Surrogate-model predictions

orthorhombic Ir3Si4 (100) on cubic ScAs (100) | ML-predicted r2SCAN+rVV10 | separation work 1.89 J/m²
hexagonal Co (0001) on cubic PbS (110) | ML-predicted r2SCAN+rVV10 (remark: this method failed a lab check: work of separation) | separation work 1.67 J/m²
cubic SiGe (110) on orthorhombic Pb3O4 (100) | ML-predicted r2SCAN+rVV10 | separation work 2.34 J/m²
Th3P4-type Th3Sb4 (110) on zinc-blende AgI (110) | ML-predicted r2SCAN+rVV10 | separation work 1.05 J/m²
hexagonal TaSi2 (0001) on trigonal PtS2 (0001) | ML-predicted r2SCAN+rVV10 (remark: this method failed a lab check: work of separation) | separation work 1.14 J/m²
tetragonal Zr9S2 (001) on cubic SrTe (100) | ML-predicted r2SCAN+rVV10 (remark: this method failed a lab check: work of separation) | separation work 1.09 J/m²
Pm-3n Nb3Sn(111) on P-3m1 Nd2O3(0001) | ML-predicted r2SCAN+rVV10 (remark: this method failed a lab check: work of separation) | separation work 1.95 J/m²
orthorhombic CaSO4 (001) on zircon-type CaCrO4 (100) | ML-predicted r2SCAN+rVV10 | separation work 0.51 J/m²
monoclinic Ir4Si5 (001) on rhombohedral PdCoO2 (01-12) | ML-predicted r2SCAN+rVV10 | separation work 2.88 J/m²
tetragonal BiOF (001) on monoclinic SrSiO3 (11-1) | ML-predicted r2SCAN+rVV10 | separation work 0.48 J/m²
rhombohedral Ni3S2 (10-11) on cubic Pd3Sn (110) | ML-predicted r2SCAN+rVV10 | separation work 2.09 J/m²
D0a Cu3Al (021) on orthorhombic Ni3B (010) | ML-predicted r2SCAN+rVV10 | separation work 4.69 J/m²
P63/mmc Tm(0001) on P213 FeSi(100) | ML-predicted r2SCAN+rVV10 (remark: this method failed a lab check: work of separation) | separation work 4.01 J/m²
Pnma CaSnO3(001) on Ia-3 La2O3(110) | ML-predicted r2SCAN+rVV10 | separation work 1.53 J/m²
Mn5Si3-type Ti5Si3 (0001) on cubic CdF2 (111) | ML-predicted r2SCAN+rVV10 (remark: this method failed a lab check: work of separation) | separation work 1.92 J/m²
cubic FeNi3 (111) on orthorhombic Rb2P3 (111) | ML-predicted r2SCAN+rVV10 (remark: this method failed a lab check: work of separation) | separation work 1.42 J/m²
P6/mmm YbSi2(10-11) on Pmc21 InGaN2(100) [wurtzite (11-20)] | ML-predicted r2SCAN+rVV10 (remark: this method failed a lab check: work of separation) | separation work 1.9 J/m²
tetragonal Mn2Au (001) on cubic TiN (100) | ML-predicted r2SCAN+rVV10 | separation work 2.24 J/m²
Pnma IrGe(011) on I4/mmm Ba2PbO4(110) | ML-predicted r2SCAN+rVV10 (remark: this method failed a lab check: work of separation) | separation work 1.68 J/m²
B2 NdHg (110) on hexagonal AuSn (10-11) | ML-predicted r2SCAN+rVV10 | separation work 1.92 J/m²
tetragonal Ti5Se4 (100) on 1:2 ordered perovskite Ba3MgNb2O9 (11-20) | ML-predicted r2SCAN+rVV10 (remark: this method failed a lab check: work of separation) | separation work 1.1 J/m²
Pm-3n Mo3Si(100) on I4/mmm In(101) | ML-predicted r2SCAN+rVV10 | separation work 2.64 J/m²
Fm-3m Co2MnGa(110) on Pm-3m CoGa(110) | ML-predicted r2SCAN+rVV10 | separation work 4.39 J/m²
hexagonal Mg (0001) on hexagonal Si3N4 (10-10) | ML-predicted r2SCAN+rVV10 (remark: this method failed a lab check: work of separation) | separation work 2.35 J/m²